Q: What does ML-r2SCAN and HSE06 give for LiSbF6 (R-3)?
A: The static dielectric constant is 4.92.

Q: What does ML-r2SCAN and r2SCAN+rVV10 give for Cr₃Te₂₆Pb₂W₉ (P2₁, no. 4)?
A: The static dielectric constant is 18.7.

Task: estimate the ML-r2SCAN0 result for Ca₃Zn₃Ga₄Co₄O₁₈ (Pmn2₁, no. 31).
Answer: static dielectric constant 11.4

Task: estimate the ML-r2SCAN+U and HSE06 result for TlCoF₅ (C2/c, no. 15).
Answer: static dielectric constant 7.8

Task: estimate the ML-r²SCAN result for In₃Si₂Te₄PW₂O₈ (P4̄, no. 81).
Answer: static dielectric constant 15.5

Q: What does ML-r2SCAN+U and HSE06 give for La₃CeO₄Cl₄ (Pmm2, no. 25)?
A: The static dielectric constant is 16.8.

Task: estimate the ML-r2SCAN+U and PBEsol+U result for NiGeS (Pca2₁, no. 29).
Answer: static dielectric constant 38.2

Task: estimate the ML-r2SCAN+U, with HSE06's ε∞ result for BaGeO2S (Cmcm).
Answer: static dielectric constant 8.8

Q: What does ML-r²SCAN give for Ba₆Np₃Zn₄Te₃Pb₆O₃₄ (Pmn2₁, no. 31)?
A: The static dielectric constant is 22.6.

Task: estimate the ML-r2SCAN and r2SCAN+rVV10 result for BaSn₂CO₄ (P2₁/c, no. 14).
Answer: static dielectric constant 13.2

Q: What does ML-PBE0 give for zinc dibromide (Fd3̄m, no. 227)?
A: The static dielectric constant is 9.2.

Task: estimate the ML-HSE06 result for SrLaPtTaO₄N₂ (P2₁, no. 4).
Answer: static dielectric constant 38.4

Task: estimate the ML-r2SCAN+U, with HSE06's ε∞ result for MgNiO₂ (R3̄m, no. 166).
Answer: static dielectric constant 10.2

Q: What does ML-r²SCAN give for La₅Sc₃Al₂O₁₅ (R3̄, no. 148)?
A: The static dielectric constant is 31.7.

Q: What does ML-r²SCAN give for CuAlC₄N₄ (P4̄3m, no. 215)?
A: The static dielectric constant is 3.84.

Task: estimate the ML-r2SCANh result for BaMg3TiN4 (Cm).
Answer: static dielectric constant 16.0

Task: estimate the ML-r2SCAN+rVV10 result for NdAg₇TeAs₂₆ (P2₁, no. 4).
Answer: static dielectric constant 16.5

Task: estimate the ML-r2SCAN+U, with HSE06's ε∞ result for BaAc₂ZnO₅ (I4/mcm, no. 140).
Answer: static dielectric constant 29.7

Q: What does ML-r²SCAN give for TeOF₂ (P2₁, no. 4)?
A: The static dielectric constant is 11.6.

Q: What does ML-r²SCAN give for PdThS2 (P3m1)?
A: The static dielectric constant is 19.3.

Q: What does ML-r2SCAN+U, with HSE06's ε∞ give for Mn₃BrN₂O₁₂ (P2₁/c, no. 14)?
A: The static dielectric constant is 8.2.

Q: What does ML-r²SCAN give for Rb₃ScPd₂O₆F₂ (P3̄m1, no. 164)?
A: The static dielectric constant is 9.7.

Task: estimate the ML-r2SCAN and r2SCAN+rVV10 result for InBSb2 (P-4m2).
Answer: static dielectric constant 17.0

Q: What does ML-r2SCAN and HSE06 give for spinel magnesium scandium sulfide?
A: The static dielectric constant is 13.0.

Task: estimate the ML-r2SCAN+U and HSE06 result for Sr₂CoSbS₆ (C2/m, no. 12).
Answer: static dielectric constant 21.8

Task: estimate the ML-r²SCAN result for CaGa4O7 (C2/c).
Answer: static dielectric constant 9.2

Task: estimate the ML-r2SCAN and r2SCAN+rVV10 result for In₂SiF₆ (Fmmm, no. 69).
Answer: static dielectric constant 15.9

Q: What does ML-r2SCANh give for Ba₃Sc₄O₉ (R3̄m, no. 166)?
A: The static dielectric constant is 28.0.

Q: What does ML-r²SCAN give for AgLaZrS₄ (Ibca, no. 73)?
A: The static dielectric constant is 22.1.

Q: What does ML-r2SCANh give for Na2SnSiS4 (I-4)?
A: The static dielectric constant is 15.3.

Task: estimate the ML-HSE06 result for Gd₂MgHfO₆ (Ibca, no. 73).
Answer: static dielectric constant 16.0

Task: estimate the ML-r²SCAN result for CsSbSe₂ (R3̄m, no. 166).
Answer: static dielectric constant 74